# Properties predicted by machine learning for known or invented materials (not simulated directly)

crystal & functional & remark & result \\
\hline
non-crystalline Ge0.89Ta0.11O2.06 & ML-r²SCAN & a learned potential made the glass & estimated band gap Eg including band-tail states 3.9 eV \\
non-crystalline Al0.6Si0.34Mg0.06O1.64 & ML-HSE06 & a learned potential made the glass & estimated band gap Eg including band-tail states 5.5 eV \\
non-crystalline Si0.66Y0.18La0.16O1.83 & ML-HSE06 & a learned potential made the glass & estimated band gap Eg including band-tail states 5.8 eV \\
non-crystalline Se0.66S0.34 & ML-HSE06 & a learned potential made the glass & estimated electronic gap not counting tail states 2.5 eV \\